* SnGe4O9 (#5): ML-r2SCAN+rVV10 effective hole mass 4.2 m_e
* ScAl (#55), neutral vacancy on the Sc sublattice (V_{Sc}), Sc-rich regime: ML-r2SCAN meta-GGA formation enthalpy 1.85 eV
* ThTi4Al3B8 (P4mm): ML-r2SCAN meta-GGA bulk modulus B 172 GPa
* CuScO2 (R-3m), (01-12) surface: ML-r2SCAN+rVV10 ionization potential (IP) 4.81 eV